# Learned estimates of DFT results for real and hypothetical materials (not first-principles results)

ML-r²SCAN+rVV10 run on monoclinic CeBe3SeCl7 (space group Cc), at 300 K finished: lattice thermal conductivity κ_pure of isotopically pure material = 0.86 W/(m·K)
ML-r2SCAN run on monoclinic K2NaNpVO4 (space group C2/m) finished: estimated band gap = 0.55 eV
ML-r2SCAN run on triclinic Ca4In8Ge3CN16 (space group P1), at 300 K finished: lattice thermal conductivity κ_pure of isotopically pure material = 4.4 W/(m·K)
ML-r2SCAN run on MnSO3 (space group P21/m) finished: conduction-band effective mass = 2.55 mₑ
ML-r2SCAN run on trigonal CaCuAgAuO4 (space group P-3m1) finished: bulk modulus B0 = 107 GPa
ML-r2SCAN run on orthorhombic Ti6Nb5Mn(101) surface (space group Immm) finished: WF = 3.67 eV
ML-r2SCAN run on rhombohedral Mg2FeIrP2 (space group R-3m) finished: estimated band gap = 0.00 eV
ML-HSE06 run on orthorhombic Sr3As4 (space group Fdd2), N_As center (remark: further charges may be stable) finished: acceptor ionization energy (-1/0) = 1.21 eV